Estimates for ideal, clean interfaces

{"formula": "P63/mmc Ti3Al(10-10) on Pmmn RuB2(001)", "xc": "ML-estimated r2SCAN+rVV10", "work of separation (WoS) [J/m^2]": 6.19}
{"formula": "P-3m1 HfTe2 (0001)/Fmmm Rb2P3 (111) stack", "xc": "ML-estimated r2SCAN+rVV10", "remark": "this method failed a lab check: work of separation", "work of separation (WoS) [J/m^2]": 0.46}
{"formula": "Cmcm Nb2B3(010) on F-43m AlSb(110)", "xc": "ML-estimated r2SCAN+rVV10", "remark": "this method failed a lab check: work of separation", "work of separation (WoS) [J/m^2]": 2.71}
{"formula": "Fm-3m Au (110)/Pmn21 Cu2HgSiS4 (010) stack", "xc": "ML-estimated r2SCAN+rVV10", "remark": "this method failed a lab check: work of separation", "work of separation (WoS) [J/m^2]": 0.92}
{"formula": "P63/mmc WS2 (0001)/Pm-3m BaSnO3 (110) stack", "xc": "ML-estimated r2SCAN+rVV10", "work of separation (WoS) [J/m^2]": 0.38}
{"formula": "P63/mmc Pt2B(0001) on I4/mmm Bi2O2Te(103)", "xc": "ML-estimated r2SCAN+rVV10", "remark": "this method failed a lab check: work of separation", "work of separation (WoS) [J/m^2]": 1.83}
{"formula": "P63/mmc Mo2GaC (10-12)/P42/mnm Ti2N (110) stack", "xc": "ML-estimated r2SCAN+rVV10", "work of separation (WoS) [J/m^2]": 4.86}
{"formula": "P6/mmm BaAg5(11-21) on I4/mmm Ba4Sb2O(001)", "xc": "ML-estimated r2SCAN+rVV10", "remark": "this method failed a lab check: work of separation", "work of separation (WoS) [J/m^2]": 0.9}
{"formula": "R-3m TlBiS2 (10-14)/R-3m B6As (10-11) stack", "xc": "ML-estimated r2SCAN+rVV10", "work of separation (WoS) [J/m^2]": 1.4}
{"formula": "P-6m2 ZrTe (10-10)/P-62m TaN (10-11) stack", "xc": "ML-estimated r2SCAN+rVV10", "work of separation (WoS) [J/m^2]": 0.81}
{"formula": "Pm-3m LaMg (110)/I4/mmm Gd2BiO2 (101) stack", "xc": "ML-estimated r2SCAN+rVV10", "work of separation (WoS) [J/m^2]": 1.83}
{"formula": "Pm-3m VTc (111)/Pnnm NiSb2 (010) stack", "xc": "ML-estimated r2SCAN+rVV10", "work of separation (WoS) [J/m^2]": 3.29}
{"formula": "Fm-3m PaAs (100)/C2/m CoGe (001) stack", "xc": "ML-estimated r2SCAN+rVV10", "work of separation (WoS) [J/m^2]": 3.21}
{"formula": "P-3m1 Ag2F (10-10)/P42/mnm RuO2 (101) stack", "xc": "ML-estimated r2SCAN+rVV10", "work of separation (WoS) [J/m^2]": 1.28}
{"formula": "Pm-3m PbTiO3 (100)/Fm-3m YN (100) stack", "xc": "ML-estimated r2SCAN+rVV10", "work of separation (WoS) [J/m^2]": 1.41}
{"formula": "P3112 V6C5 (0001)/R-3m PdCoO2 (0001) stack", "xc": "ML-estimated r2SCAN+rVV10", "work of separation (WoS) [J/m^2]": 5.88}